Machine-learning estimates for real and hypothetical materials.

Ag1 In3 Se5 (No. 8)
functional: ML-r²SCAN
Poisson ratio (ν): 0.32

As4 Ir1 La2 Ni3 (No. 115)
functional: ML-r²SCAN
Poisson ratio (ν): 0.32

Al1 C2 Nb4 Sn1 (No. 187)
functional: ML-r²SCAN
Poisson ratio (ν): 0.26

Al1 Co3 (No. 139)
functional: ML-r²SCAN
Poisson ratio (ν): 0.32

Be6 Ge3 S8 Te4 (No. 136)
functional: ML-r²SCAN
Poisson ratio (ν): 0.22

C12H10N4O2 (P21/c)
functional: ML-r²SCAN
Poisson ratio (ν): 0.31

Ca1 Ge1 O10 Pt1 Ru2 (No. 160)
functional: ML-r²SCAN
Poisson ratio (ν): 0.29

Ga1 O4 Sc1 Zn1 (No. 2)
functional: ML-r²SCAN
Poisson ratio (ν): 0.32

La2Pt2Al (Immm)
functional: ML-r²SCAN
Poisson ratio (ν): 0.37

Nb2 Ta3 W3 (No. 71)
functional: ML-r²SCAN
Poisson ratio (ν): 0.37

Mg1 Pd2 Rh5 Sc9 (No. 123)
functional: ML-r²SCAN
Poisson ratio (ν): 0.33

La6 Mo1 N6 (No. 87)
functional: ML-r²SCAN
Poisson ratio (ν): 0.27

Al8 Ce1 Cr4 (No. 139)
functional: ML-r²SCAN
Poisson ratio (ν): 0.16

Ag1 Sc4 (No. 139)
functional: ML-r²SCAN
Poisson ratio (ν): 0.27

H12 Li3 Pt4 (No. 229)
functional: ML-r²SCAN
Poisson ratio (ν): 0.33

Ir3 Ru12 Sn2 Ta15 Y3 (No. 123)
functional: ML-r²SCAN
Poisson ratio (ν): 0.32

Al2 Ge3 V1 (No. 123)
functional: ML-r²SCAN
Poisson ratio (ν): 0.29

Ga7 Mo6 (No. 166)
functional: ML-r²SCAN
Poisson ratio (ν): 0.29

Ca4 Fe3 Ir3 Pt3 Si3 Sr10 (No. 216)
functional: ML-r²SCAN
Poisson ratio (ν): 0.29

Au4 Ba2 Ge3 Sb1 (No. 115)
functional: ML-r²SCAN
Poisson ratio (ν): 0.35

O5 Pt1 Sr1 Y2 (No. 127)
functional: ML-r²SCAN
Poisson ratio (ν): 0.35

I1 In3 Se4 Zn1 (No. 1)
functional: ML-r2SCAN+rVV10
Poisson ratio (ν): 0.28

Ge1 Hf2 Ir2 O6 Se5 Zr1 (No. 12)
functional: ML-r2SCAN+rVV10
Poisson ratio (ν): 0.28

CaFeCO4 (Ccce)
functional: ML-r2SCAN+U
Poisson ratio (ν): 0.33

B6 Cd1 Cl4 H10 N2 (No. 14)
functional: ML-r2SCAN+rVV10
Poisson ratio (ν): 0.31

Y4RhGa (F-43m)
functional: ML-r²SCAN
Poisson ratio (ν): 0.30

Cu3 N4 O14 Zn1 (No. 1)
functional: ML-r²SCAN
Poisson ratio (ν): 0.33

As2 Ir1 La2 (No. 194)
functional: ML-r2SCAN+rVV10
Poisson ratio (ν): 0.33

Ag4 Ba2 Ca1 Pd3 (No. 115)
functional: ML-r2SCAN+rVV10
Poisson ratio (ν): 0.35

Fe2 La3 Zn7 (No. 166)
functional: ML-r²SCAN
Poisson ratio (ν): 0.35

Pd8 Sc3 Zn9 (No. 164)
functional: ML-r²SCAN
Poisson ratio (ν): 0.39

Pd3 Zn1 (No. 221)
functional: ML-r²SCAN
Poisson ratio (ν): 0.39